Values estimated by a neural network for real and hypothetical materials (not calculations).

According to ML-r2SCAN+rVV10 with HSE06 band edges, monolayer Sb2Te3 on Zn(0001) (remark: this method failed a lab check) has a ΦBn of -0.2 eV.
According to ML-r2SCAN on a learned potential's paths, migration of the nitrogen interstitial in Ti7TaN8 (#5) (path: the easiest) has an activation energy for migration of 1.4 eV.
According to ML-r2SCAN+rVV10, amorphous B52Al26Zr22 oxide (remark: a learned potential made the glass) has a density ρ of 3.2 g/cm³.
According to ML-r2SCAN, the a-Al2O3/LaZr interface (remark: a learned potential made the glass) has an unrelaxed Wad of 2.9 J m⁻².
According to ML-r2SCAN+rVV10, amorphous Ge–Te–S (19 at.% Ge, 45 at.% Te and 36 at.% S) (remark: a learned potential made the glass) has an energy of formation ΔEf of -0.1 eV/atom.
At the ML-r2SCAN level, La8MgZn2 (C2/m) shows a plasma energy ħω_p of 2.3 eV.
At the ML-HSE06 level, a chromium-on-thallium antisite defect (CrTl) in TlMnCr2O8 (#12) (remark: further charges may be stable) shows a (+1/0) charge transition level above the VBM of 1.7 eV.
At the ML-r2SCAN+rVV10 level, the (001) face of Rb2Cu(O2)Cl4 (#139) (from the bulk band edges) shows a valence band maximum below the vacuum level of 5.8 eV.